ML estimates for known or invented materials (not simulated directly):

ML-HSE06 gives Ir8 Se4 Sn3 Ti8 Zr1 (space group C2/c) a predicted direct band gap of 1.02 eV. ML-r2SCAN predicts that Al1 Ba1 I1 O6 (space group P312) has a predicted direct band gap of 3.69 eV. ML-r2SCAN gives Ga1 In2 P3 (space group Cc) a predicted direct band gap of 1.26 eV. ML-r2SCAN gives As2 B1 O12 Sc1 Te2 (space group R-3c) a predicted direct band gap of 3.83 eV. ML-HSE06 gives Fe12 Nd1 O19 (space group Cmcm) (remark: 4f levels left out) a predicted direct band gap of 1.21 eV. ML-GW (G0W0@r2SCAN) predicts that BaFe2O3 (space group I41/amd) has a predicted direct band gap of 1.58 eV. ML-r2SCAN+rVV10 gives TiAs2 (space group I4122) a predicted direct band gap of 0.41 eV. ML-HSE06 predicts that As2 S3 (space group C2/m) has a predicted direct band gap of 1.61 eV. ML-HSE06 predicts that Cl1 O8 P1 Sc4 Si2 (space group P21/m) has a predicted direct band gap of 2.75 eV. ML-HSE06 predicts that Be2 Ge1 Lu4 O28 Si5 Sr8 (space group P2) has a predicted direct band gap of 5.95 eV. ML-HSE06 predicts that Cd4 Ge2 N8 Sn1 Ti1 (space group P21/c) has a predicted direct band gap of 2.02 eV. ML-GW (G0W0@r2SCAN) predicts that B1 O4 Pa1 (space group I41/amd) has a predicted direct band gap of 4.90 eV. ML-r2SCAN+U gives Ni8 O16 Sn1 Zn7 (space group P1) a predicted direct band gap of 0.83 eV. ML-HSE06 gives N2 O2 Sr1 Ti2 (space group R-3m) a predicted direct band gap of 2.60 eV. ML-HSE06 predicts that O5 Pr2 Ti1 (space group Pnma) (remark: 4f levels left out) has a predicted direct band gap of 5.22 eV. ML-HSE06 predicts that Ce1 F8 Hg2 (space group I-42m) has a predicted direct band gap of 3.73 eV. ML-r2SCAN predicts that Hf2 K1 O6 Rb3 (space group P21/m) has a predicted direct band gap of 4.06 eV. ML-GW (G0W0@r2SCAN) gives Ac4 Co1 Fe3 N8 (space group C2/m) a predicted direct band gap of 1.00 eV. ML-HSE06 gives Cs1 Cu2 H3 O10 Se2 (space group C2/m) a predicted direct band gap of 4.16 eV. ML-r2SCAN+rVV10 predicts that Ba6 Hf1 O8 (space group Fm-3m) has a predicted direct band gap of 2.86 eV. ML-HSE06 gives Ag6NiF8 (space group C2/m) a predicted direct band gap of 1.99 eV. ML-HSE06 gives CsHfO2F (space group P4/mmm) a predicted direct band gap of 5.32 eV. ML-HSE06 gives As5 Bi3 Ge3 O24 Zn1 (space group P3) a predicted direct band gap of 4.35 eV. ML-HSE06 predicts that Ba3 O6 Te1 (space group Ia-3) has a predicted direct band gap of 4.15 eV.